Compound; Symmetry; Method; ⟨ε_2^inter⟩ (800–2500 nm)
Ca8Mn2Sn; C2/m; ML-DFT-r2SCAN; 31